Throughout this document, values are a machine-learned model's estimates of what the named functional would produce, not calculations or measurements. Some random noise has been added.

Note on one B atom in an interstitial position at the buried interface of CaGe-covered Ge(001) (remark: an idealized interface): segregation energy with ML-predicted r2SCAN is about -1.7 eV.
Within the ML-predicted r2SCAN+rVV10 approximation, the work of separation after relaxation for the Sb(0001)/TiO2(110) (rutile structure) interface after the addition of 4.2e14 S atoms per square centimetre (remark: this method failed a lab check: a work of adhesion's change between two substrates) takes the value 0.43 J/m2.
Note that the ML-predicted r2SCAN minimum segregation energy (interface minus semiconductor interior, at the most favourable site) for a substitutional N atom at the Hf5Ge3/Si(110) interface (remark: an idealized interface) is -3.70 eV.
For B at an interstitial site at the interface between Tl and SiGe(110) (remark: an idealized interface), we find the ML-predicted r2SCAN segregation energy (dopant energy at the best interface site minus that inside the semiconductor) to be -2.1 eV.
ML-predicted HSE06 defect-pair binding energy for a single Pd interstitial directly beside Cu at an interstitial site in Si (Fd-3m) (remark: all defects neutral): 0.7 eV.
Applied to the nearest-neighbour pair of the Zn interstitial and Nb at an interstitial site in C, ML-predicted HSE06 gives the complex binding energy (sum of the two neutral formation energies minus that of the neutral pair) as about 5.0 eV.
In this work, the work of separation for Si2N2O(010) (sinoite structure) coated with In(101), with 5.8 C atoms per square nanometre at the boundary (remark: not checked against measurements) at the ML-predicted r2SCAN level is 0.01 J/m².
In the case of interstitial Au at the buried interface of V2C-covered Si(001) (remark: an idealized interface), the energy of segregation (dopant at the optimal interface site minus dopant in the semiconductor) from ML-predicted r2SCAN is -2.7 eV.
The entry for B occupying one Si site at the interface that SiGe(001) forms with amorphous Dy0.9Si0.1O1.55 (remark: an idealized interface; a learned potential made the glass) records the ML-predicted r2SCAN interfacial dopant segregation energy as about -0.4 eV.
For the neutral-state binding energy of an interstitial S atom and W at an interstitial site on neighbouring sites in silicon, ML-predicted HSE06 yields about 0.6 eV.
For the complex binding energy (sum of the two neutral formation energies minus that of the neutral pair) for the nearest-neighbour pair of Zr substituting for Si and Zn occupying one Si site in Si (Fd-3m), the ML-predicted HSE06 value is 1.4 eV.
In this work, the interfacial dopant segregation energy for an interface between Sc2Pt (relaxed from COD 2106085) and Si(111) containing the Ag interstitial (remark: an idealized interface) at the ML-predicted r2SCAN level is -1.23 eV.
For Nb(110) bonded to SrO-ended SrTiO3(001) (cubic perovskite structure) with C at 1/4 monolayer coverage in between (remark: this method failed a lab check: a work of adhesion's change between two substrates), the relaxed work of adhesion expected from ML-predicted r2SCAN+rVV10 is about 1.3 J/m2.
